orthorhombic P$_2$FeNiSi$_2$ (Pmn2$_1$, no. 31); ML-r²SCAN; Young's modulus 293 GPa
orthorhombic Na$_6$CaW$_3$S$_{13}$ (Pbcm, no. 57); ML-r2SCAN shifted to the HSE06 gap + SOC; onset of direct absorption at 10 per μm 2.93 eV
Ti3Ir (C2); ML-r²SCAN; interband ε2 (0.5 eV) 87
Mg9InGaAg (P4/mmm); ML-r²SCAN; lowest plasmon 11.3 eV
tetragonal Zr$_8$Ti (I4/mmm, no. 139); ML-r²SCAN; mean interband ε2 from 800 to 2500 nm 39.1
orthorhombic Cs$_4$Sr$_3$Li$_4$Mg$_3$I$_{20}$ (Pmn2$_1$, no. 31); ML-r2SCAN+rVV10 shifted to the HSE06 gap; refractive index at 589 nm 1.93
tetragonal Ir$_3$PdHf$_4$ (I4/mmm, no. 139); ML-r²SCAN; interband ε2 (1 eV) 33.4
tetragonal V$_2$Ru$_3$Y (P4/mmm, no. 123); ML-r²SCAN; interband ε2 (0.5 eV) 54
AgInSnSe4 (I-4); ML-r2SCAN+rVV10; cohesive energy with spin-orbit coupling 3.23 eV/atom
monoclinic RbPb$_2$Ge$_4$O$_{10}$F (P2$_1$/c, no. 14); ML-r²SCAN; net moment 0.000 μB per atom
tetragonal Au$_7$AlGe$_2$ (I4/mmm, no. 139); ML-r²SCAN; resistivity times mean free path 11.9 ×10⁻¹⁶ Ω m²
rhombohedral ordered Mg$_{0.5}$Cd$_{0.5}$Te (R3m, no. 160), V$_\text{Te}^{×}$, tellurium chemical potential at its upper limit; ML-r2SCAN+rVV10; unrelaxed formation energy 4.00 eV